CaCN₂ (I4̄2d, tetragonal) | ML-r2SCAN | vib. free energy (50 K) 100.1 meV per atom
Ba₂NiAl₇ (P4mm, tetragonal) | ML-r2SCAN | C13 41 GPa